Machine-learning estimates, not calculations

{"compound": "monoclinic HfO2", "system": "nearest-neighbour configuration of the Fe-on-Hf substitution and one F atom in place of a host O atom", "method": "ML-predicted HSE06", "remark": "shallow levels aren't counted", "charge transition level (+1/0) below the conduction band minimum [eV]": 4.88}
{"compound": "4H-SiC", "system": "Mn interstitial beside a Cr interstitial", "method": "ML-estimated HSE06", "remark": "shallow levels aren't counted", "thermodynamic charge transition level (+2/+1) from the valence band [eV]": 1.41}